# Machine-learning estimates for real and hypothetical materials (not calculations)

Formula	Symmetry	Theory	Ionization potential [eV]
K6OSe2(1 3 1) surface	Cmce	ML-r2SCAN	2.20